Machine-learning estimates, not calculations

| Compound | System | Functional | Remark | Result |
|---|---|---|---|---|
| 4H-SiC | Sc–Be defect pair (Sc_Si–Be_C) | estimated HSE06 | - | binding energy (positive if they attract) (Be_C(+1) + Sc_Si(0) + h⁺ → Be_C–Sc_Si(+2)) 2.1 eV |
| ferroelectric orthorhombic HfO2 | O–Y defect pair (O_i–Y_Hf) | ML-HSE06 | shallow levels aren't counted | transition level above valence band (+2/+1) 0.52 eV |